Rough figures, taken from calculations and perturbed at random

When a P-on-Si substitution adjacent to an As-on-Si substitution in alpha-quartz silica is calculated with approximate HSE06 (remark: the host may rearrange around As_Si–P_Si(0)), the association energy (neutral defects, positive means attraction) is 4.26 eV.

When Lu on Hf's site next to Zr on Hf's site in monoclinic HfO2 [P21/c] is calculated with approximate HSE06, the association energy ((Lu_Hf–Zr_Hf)⁻¹ formed from Lu_Hf⁻¹ + Zr_Hf⁰, positive means attraction) is 0.54 eV.

When a Zn substitutional adjacent to a Sb substitutional in silicon-I is calculated with approximate HSE06, the association energy (neutral defects, positive means attraction) is 1.46 eV.

When interstitial H adjacent to a Zr-on-Al substitution in wurtzite aluminum nitride [P6₃mc] is calculated with approximate HSE06, the association energy ((Zr_Al–Hᵢ)⁻¹ formed from Zr_Al⁰ + Hᵢ⁻¹, positive means attraction) is 0.41 eV.

We ran approximate HSE06 on a Mg-on-Zr substitution adjacent to a Ca-on-Zr substitution in baddeleyite (zirconium dioxide) (remark: the host may rearrange around Ca_Zr–Mg_Zr(-2)) and found that its association energy ((Ca_Zr–Mg_Zr)⁻² formed from Ca_Zr⁻² + Mg_Zr⁰, positive means attraction) is 0.8 eV.

When a Sn-on-Ga substitution adjacent to a F-on-O substitution in β-gallium(III) oxide [C2/m] is calculated with approximate HSE06, the association energy (EF = Ev + Eg/2, positive means attraction) is -1.01 eV.

When B on Ge's site next to interstitial O in diamond-cubic Ge [Fd-3m] is calculated with approximate HSE06, the association energy (n-type limit, EF = Ec, positive means attraction) is 1.1 eV.

When a Si-on-In substitution adjacent to a Mg-on-In substitution in zinc-blende indium phosphide is calculated with approximate HSE06, the association energy (neutral defects, positive means attraction) is 1.96 eV.

When a Si-on-Ga substitution adjacent to a Se-on-As substitution in cubic gallium arsenide is calculated with approximate HSE06, the association energy ((Se_As–Si_Ga)⁺² formed from Se_As⁺¹ + Si_Ga⁺¹, positive means attraction) is -0.75 eV.

When F on O's site next to Si on Hf's site in HfSiO4 [I41/amd] is calculated with approximate HSE06, the association energy (neutral defects, positive means attraction) is 2.6 eV.

We ran approximate HSE06 on the Ca vacancy adjacent to the Ca vacancy in calcium fluoride [Fm3̄m] (remark: the host may rearrange around v_Ca–v_Ca(0); the host may rearrange around v_Ca(0)) and found that its association energy (neutral defects, positive means attraction) is 0.93 eV.

When interstitial O adjacent to a W-on-In substitution in bixbyite indium(III) oxide [Ia3̄] is calculated with approximate HSE06, the association energy ((W_In–Oᵢ)⁺³ formed from W_In⁺³ + Oᵢ⁰, positive means attraction) is 0.57 eV.